Provenance: each value below was estimated by a machine-learned model emulating the named method, and none was calculated or measured. Some random noise has been added.

Modelling a defect pair in polar orthorhombic HfO2 with the Si_O substitutional defect next to a single In atom replacing Hf with estimated HSE06, one finds that the pair binding strength (energy by which the neutral pair lies below its separate neutral constituents) is about 2.4 eV.
The predicted work of separation for an overlayer of Co(0001) on X2 oxyorthosilicate-type Y2SiO5(-111) with C impurities at 1.2e15 cm⁻² at the buried interface (remark: this method failed a lab check: a work of adhesion's change between two substrates), using estimated r2SCAN+rVV10, is about 0.6 J/m2.
Within the estimated r2SCAN approximation, the interface segregation energy (referenced to the dopant inside the semiconductor, negative if the best interface site attracts it) for substitutional Se at an interface site in the NbGe2 (CrSi2 type)/Si(110) stack (remark: an idealized interface) takes the value -2.76 eV.
Evaluating the trapping energy (energy released when the neutral cluster binds one more neutral interstitial) for one Cl atom in an interstitial position bound to a vacant site bordered by two Sb in substitutional positions in germanium with estimated HSE06 gives 2.6 eV.
The neutral binding energy (referenced to the two isolated neutral defects, positive if pairing is favoured) obtained with estimated HSE06 for bulk hexagonal BN containing the Bi-on-B substitution and Zn at a site normally held by B as nearest neighbours is 4.70 eV.
With the estimated r2SCAN functional, the relaxed separation energy per unit area for the Sn(100)/B-ended ScB2(0001) (aluminium diboride structure) boundary decorated with a sheet density of 1.4e15 F atoms per cm² (remark: not checked against measurements) works out to 0.3 J/m².
Entry for the In(101)/Al-ended V2AlC(0001) (211 MAX structure) stack with Cl at a coverage of 3/4 ML between the layers (remark: this method has passed no lab check, and failed one on pairs that react): estimated r2SCAN+rVV10 work of separation after relaxation = 0.55 J/m².
Method: estimated r2SCAN; property: relaxed work of separation; structure: Au(001) on α-MoB-type WB(112) with 11.7 H atoms per square nanometre where the two meet (remark: not checked against measurements); value: about 0.9 J/m2.
Q: What is the estimated r2SCAN segregation energy (negative when the best interface site is more stable than a site inside the semiconductor) for interstitial Mn at the Cu/Si(001) interface (remark: an idealized interface)? A: about -1.56 eV.
Within the estimated HSE06 approximation, the pairwise binding energy for the nearest-neighbour pair of interstitial Cu and the vanadium interstitial in HfO2 (P21/c) (remark: all defects neutral) takes the value 0.6 eV.
If you need the separation energy per unit area (after relaxation, impurity kept on the side that minimizes the energy) for a film of Au(111) on rutile-type RuO2(110) with Cr at a dose of 6.8e14 cm^-2 at the interface (remark: not checked against measurements), estimated r2SCAN gives about 1.1 J/m2.
The estimated r2SCAN segregation energy (minimum dopant energy over interface sites minus its energy within the semiconductor) for Zr (hcp) on Ge(001) with the C interstitial at the interface (remark: an idealized interface) is -3.0 eV.
Estimated segregation energy per atom (most stable interface position minus a position inside the semiconductor) for interstitial Sc where NiSi meets Ge(001) (remark: an idealized interface) (estimated r2SCAN): -2.1 eV.
For Hf on the In sublattice immediately neighbouring the V_P defect in InP, the pair binding strength (energy by which the neutral pair lies below its separate neutral constituents) at the estimated HSE06 level of theory is 0.9 eV.
When the Au_i defect attached to the vacancy-centred MgV cluster in germanium (remark: all defects neutral) is treated with estimated HSE06, the incremental interstitial binding energy is 3.7 eV.
As for substitutional Mg on the Si site at the interface of Sn (white tin) on Si(110) (remark: an idealized interface), the interfacial segregation energy with estimated r2SCAN comes out at -1.5 eV.
The table lists the estimated HSE06 pairing energy (isolated neutral defects minus neutral pair, positive if bound) for the Zn-on-Ga substitution adjacent to Na occupying one Ga site in GaP as 0.45 eV.
Estimated HSE06 | the Sr_Zn substitutional defect and substitutional Al on the Zn site on neighbouring sites in zinc-blende ZnS (remark: all defects neutral) | defect-defect binding energy | about 1.3 eV
